Formula	Method	Remark	Effective work function of the metal on the dielectric [eV]
crystalline Zr3WC4/a-Al2O3	ML-DFT-r2SCAN	a learned potential made the glass; this method failed a lab check	3.83
ScW/a-SiO2	ML-DFT-r2SCAN	a learned potential made the glass; this method failed a lab check	3.32